Machine-learning estimates, not calculations

| compound | space group | system | method | remark | result |
|---|---|---|---|---|---|
| monoclinic zirconia | - | Ti–Cu defect pair (Ti_Zr–Cu_i) | estimated HSE06 | - | binding energy (positive if they attract) (between neutral defects) 1.75 eV |
| beta-gallium oxide | C2/m, no. 12 | P–Zr defect pair (P_O–Zr_Ga) | surrogate HSE06 | - | binding energy (positive if they attract) (Fermi level at mid-gap) -0.63 eV |
| 4H-SiC | P63mc | Ga on Si's site next to interstitial Cr | ML-HSE06 | shallow levels aren't counted | transition level above valence band (0/-1) 3.05 eV |
| monoclinic hafnium oxide | - | As–Si defect pair (As_O–Si_Hf) | ML-estimated HSE06 | shallow levels aren't counted | transition level above valence band (+7/+5) 0.81 eV |
| hexagonal lanthanum oxide | - | Li–Y defect pair (Li_La–Y_La) | surrogate HSE06 | shallow levels aren't counted | transition level above valence band (0/-2) 1.37 eV |
| ZnTe (zinc telluride) | - | Lu–Ni defect pair (Lu_Zn–Ni_i) | ML-predicted HSE06 | - | binding energy (positive if they attract) (Lu_Zn(+1) + Ni_i(+1) → Lu_Zn–Ni_i(+2)) -0.2 eV |
| GaAs (gallium arsenide) | - | Hf–Mo defect pair (Hf_Ga–Mo_Ga) | ML-estimated HSE06 | - | binding energy (positive if they attract) (Hf_Ga(+1) + Mo_Ga(-1) → Hf_Ga–Mo_Ga(0)) 0.45 eV |
| 2H-tungsten disulfide | P6_3/mmc, no. 194 | Be–Re defect pair (Be_W–Re_W) | ML-estimated HSE06 | - | binding energy (positive if they attract) (between neutral defects) 1.47 eV |
| AlN (aluminum nitride) | - | Fe–C defect pair (Fe_Al–C_i) | surrogate HSE06 | - | binding energy (positive if they attract) (Fe_Al(-1) + C_i(0) → Fe_Al–C_i(-1)) 1.32 eV |
| monoclinic ordered Hf0.5Zr0.5O2 | Pc, no. 7 | B–Li defect pair (B_Hf–Li_Hf), atomically ordered alloy | ML-estimated HSE06 | - | binding energy (positive if they attract) (B_Hf(-1) + Li_Hf(-3) → B_Hf–Li_Hf(-4)) 0.18 eV |
| diamond cubic Si | Fd-3m | Bi on Si's site next to interstitial Cu | ML-HSE06 | - | binding energy (positive if they attract) (between neutral defects) 0.31 eV |
| θ-alumina | - | Ca–N defect pair (Ca_Al–N_i) | ML-estimated HSE06 | shallow levels aren't counted | transition level above valence band (-1/-2) 3.73 eV |
| ZnO (zinc oxide) | - | Ga–Na defect pair (Ga_O–Na_Zn) | surrogate HSE06 | - | binding energy (positive if they attract) (Ga_O(-1) + Na_Zn(-1) → Ga_O–Na_Zn(-2)) -0.69 eV |
| GaN (gallium nitride) | - | Cl–Ga defect pair (Cl_N–Ga_i) | surrogate HSE06 | - | binding energy (positive if they attract) (Cl_N(+2) + Ga_i(+1) → Cl_N–Ga_i(+3)) -1.08 eV |
| β-Si3N4 | P63/m | As on Si's site next to Si on N's site | ML-estimated HSE06 | shallow levels aren't counted | transition level below conduction band (0/-1) 2.37 eV |
| zircon (ZrSiO4) | - | Nb–Cl defect pair (Nb_Zr–Cl_i) | ML-predicted HSE06 | - | binding energy (positive if they attract) (Nb_Zr(-1) + Cl_i(-1) → Nb_Zr–Cl_i(-2)) 0.43 eV |
| garnet YAG | - | vanadium hopping between interstitial positions, net charge 0 | surrogate r2SCAN | - | migration barrier 0.81 eV |
| monoclinic InGaZnO4 (IGZO) | P2/m, no. 10 | Be–Zn defect pair (Be_In–Zn_Ga), atomically ordered alloy | ML-estimated HSE06 | - | binding energy (positive if they attract) (between neutral defects) 0.49 eV |
| sinoite (disilicon dinitride oxide) | - | Mg–Ni defect pair (Mg_Si–Ni_i) | surrogate HSE06 | - | binding energy (positive if they attract) (between neutral defects) 3.49 eV |
| wurtzite beryllium oxide | - | Ge–Ti defect pair (Ge_Be–Ti_Be) | estimated HSE06 | shallow levels aren't counted | transition level above valence band (+2/+1) 4.55 eV |
| rutile (titanium dioxide) | - | Cu interstitial defect complexed with a vanadium interstitial defect | ML-HSE06 | shallow levels aren't counted | transition level above valence band (+5/+4) 1.41 eV |
| C-type yttrium oxide | - | Be–H defect pair (Be_Y–H_i) | surrogate HSE06 | - | binding energy (positive if they attract) (Be_Y(+1) + H_i(+1) → Be_Y–H_i(+2)) 0.75 eV |
| SiO2 | P3221 | Be migration by the interstitial mechanism, α-quartz, charge 0 | estimated r2SCAN | - | migration barrier 1.13 eV |
| Ge (germanium) | - | Mg–Zn defect pair (Mg_Ge–Zn_Ge) | estimated HSE06 | shallow levels aren't counted | transition level above valence band (-1/-2) 0.15 eV |
| hexagonal germanium dioxide | - | vacancy–Mn defect pair (V_O–Mn_i) | ML-predicted HSE06 | shallow levels aren't counted | transition level below conduction band (+1/0) 1.11 eV |
| rutile tin dioxide | P4_2/mnm, no. 136 | Ca–Sc defect pair (Ca_Sn–Sc_Sn) | ML-HSE06 | shallow levels aren't counted | transition level above valence band (0/-1) 1.22 eV |
| cubic BN (boron nitride) | F-43m, no. 216 | Fe–vacancy defect pair (Fe_B–V_B) | surrogate HSE06 | shallow levels aren't counted | transition level above valence band (+1/0) 0.83 eV |
| bixbyite indium oxide | Ia-3, no. 206 | N–Ti defect pair (N_O–Ti_In) | estimated HSE06 | - | binding energy (positive if they attract) (Fermi level at the conduction band's bottom) 0.55 eV |
| ZrN | Fm-3m | Hf migration by the vacancy mechanism, rock-salt, on N's site, paired with a vacancy of N | ML-r2SCAN | - | migration barrier 3.87 eV |